{"formula": "ZnScInO4", "sg": "#13", "case": "absolute temperature 300 K", "xc": "ML-r²SCAN", "frequency ω at which the normalized cumulative κ_L reaches 50% [cm-1]": 59}
{"formula": "Cd2TiSn2O8", "sg": "#12", "case": "absolute temperature 300 K", "xc": "ML-r²SCAN", "frequency ω at which the normalized cumulative κ_L reaches 50% [cm-1]": 49}
{"formula": "MnInAlTe4", "sg": "I-4", "case": "at 300 K", "xc": "ML-r2SCAN+rVV10", "frequency ω at which the normalized cumulative κ_L reaches 50% [cm-1]": 28}
{"formula": "Ti2CdIn10O20", "sg": "Fd-3m", "case": "at 300 K", "xc": "ML-r²SCAN", "frequency ω at which the normalized cumulative κ_L reaches 50% [cm-1]": 47}
{"formula": "YIn7Ge7S2O21", "sg": "#139", "case": "absolute temperature 300 K", "xc": "ML-r2SCAN+rVV10", "frequency ω at which the normalized cumulative κ_L reaches 50% [cm-1]": 41}
{"formula": "Bi2GeO5", "sg": "#14", "case": "absolute temperature 300 K", "xc": "ML-r²SCAN", "frequency ω at which the normalized cumulative κ_L reaches 50% [cm-1]": 32}
{"formula": "ThO2", "sg": "#14", "case": "absolute temperature 300 K", "xc": "ML-r²SCAN", "frequency ω at which the normalized cumulative κ_L reaches 50% [cm-1]": 59}
{"formula": "BaYAlO4", "sg": "#19", "case": "absolute temperature 300 K", "xc": "ML-r²SCAN", "frequency ω at which the normalized cumulative κ_L reaches 50% [cm-1]": 52}
{"formula": "PdGaF6", "sg": "#2", "case": "absolute temperature 300 K", "xc": "ML-r²SCAN", "frequency ω at which the normalized cumulative κ_L reaches 50% [cm-1]": 66}
{"formula": "KNi2O3", "sg": "#166", "case": "absolute temperature 300 K", "xc": "ML-r²SCAN", "frequency ω at which the normalized cumulative κ_L reaches 50% [cm-1]": 106}
{"formula": "K6CdO4", "sg": "#186", "case": "absolute temperature 300 K", "xc": "ML-r²SCAN", "frequency ω at which the normalized cumulative κ_L reaches 50% [cm-1]": 37}
{"formula": "Cu2OF2", "sg": "#70", "case": "absolute temperature 300 K", "xc": "ML-r²SCAN", "frequency ω at which the normalized cumulative κ_L reaches 50% [cm-1]": 58}